Estimates for ideal, clean interfaces

Q: What does ML-predicted r2SCAN+rVV10 give for a hexagonal CdS(0001)A/cubic Li2S(111) stack?
A: The work of separation is 0.73 J/m².

Task: estimate the ML-predicted r2SCAN+rVV10 result for R-3m Bi(01-12) on Fd-3m Ag2MoO4(110) (remark: this method failed a lab check: work of separation).
Answer: work of separation 0.84 J/m²

Q: What does ML-predicted r2SCAN+rVV10 give for a hexagonal Mo2GaC(10-10)/tetragonal NbP(101) stack?
A: The work of separation is 2.43 J/m².

Task: estimate the ML-predicted r2SCAN+rVV10 result for P6222 NbSi2(10-10) on Fddd Ag2SO4(011) (remark: this method failed a lab check: work of separation).
Answer: work of separation 2.07 J/m²

Q: What does ML-predicted r2SCAN+rVV10 give for Pa-3 PdSb2(110) on Fm-3m Cu(111)?
A: The work of separation is 2.15 J/m².

Q: What does ML-predicted r2SCAN+rVV10 give for a cubic SrTl(100)/tetragonal CdGeAs2(100) stack (remark: this method failed a lab check: work of separation)?
A: The work of separation is 1.71 J/m².

Task: estimate the ML-predicted r2SCAN+rVV10 result for a cubic HfRu(110)/orthorhombic Ti6Ge5(110) stack.
Answer: work of separation 3.62 J/m²

Q: What does ML-predicted r2SCAN+rVV10 give for a rosiaite-type PbSb2O6(11-20)/orthorhombic PtO2(100) stack?
A: The work of separation is 1.47 J/m².

Task: estimate the ML-predicted r2SCAN+rVV10 result for a hexagonal close-packed Os(10-10)/tetragonal Ba4Sb2O(001) stack (remark: this method failed a lab check: work of separation).
Answer: work of separation 1.62 J/m²

Task: estimate the ML-predicted r2SCAN+rVV10 result for an orthorhombic Zr3AlN(001)/orthorhombic PbCl2(001) stack (remark: this method failed a lab check: work of separation).
Answer: work of separation 1.61 J/m²

Q: What does ML-predicted r2SCAN+rVV10 give for a hexagonal MoC(11-20)/cubic VN(100) stack?
A: The work of separation is 3.46 J/m².

Task: estimate the ML-predicted r2SCAN+rVV10 result for a monoclinic Cu6Sn5(100)/tetragonal Nb3Si2(100) stack.
Answer: work of separation 2.83 J/m²

Task: estimate the ML-predicted r2SCAN+rVV10 result for F-43m AlSb(111)B on Fm-3m BaF2(111).
Answer: work of separation 0.64 J/m²

Task: estimate the ML-predicted r2SCAN+rVV10 result for a tetragonal Zr2Si(101)/tetragonal Ti4O5(100) stack.
Answer: work of separation 2.76 J/m²

Task: estimate the ML-predicted r2SCAN+rVV10 result for a tetragonal Pd4Se(110)/TiSi2(111) [Fddd] stack.
Answer: work of separation 3.77 J/m²

Q: What does ML-predicted r2SCAN+rVV10 give for a tetragonal FePt(001)/hexagonal Ti(10-10) stack?
A: The work of separation is 5.78 J/m².

Q: What does ML-predicted r2SCAN+rVV10 give for a γ-Ni(111)/cubic SiGe(110) stack (remark: this method failed a lab check: work of separation)?
A: The work of separation is 3.31 J/m².

Q: What does ML-predicted r2SCAN+rVV10 give for Pmmn TaNi3(010) on P212121 BaGeO3(001) (remark: this method failed a lab check: work of separation)?
A: The work of separation is 1.6 J/m².

Q: What does ML-predicted r2SCAN+rVV10 give for a cubic LaMg2(100)/orthorhombic RuAs2(101) stack (remark: this method failed a lab check: work of separation)?
A: The work of separation is 2.8 J/m².

Q: What does ML-predicted r2SCAN+rVV10 give for Ti(0001) on top of YB2(10−11) (aluminium diboride structure) (remark: this method has passed no lab check, and failed one on pairs that react)?
A: The work of separation is 3.48 J/m².

Q: What does ML-predicted r2SCAN+rVV10 give for a hexagonal Ti(0001)/body-centered cubic Nb(100) stack?
A: The work of separation is 4.23 J/m².

Q: What does ML-predicted r2SCAN+rVV10 give for Os(0001) on top of RhSi(110) (FeSi structure) (remark: this method has passed no lab check, and failed one on pairs that react)?
A: The work of separation is 3.89 J/m².

Task: estimate the ML-predicted r2SCAN+rVV10 result for a rhombohedral Sb(01-15)/tetragonal BaNb4O6(001) stack.
Answer: work of separation 0.73 J/m²

Q: What does ML-predicted r2SCAN+rVV10 give for Fm-3m LaTe(100) on Pm-3m ScPt3(100)?
A: The work of separation is 2.7 J/m².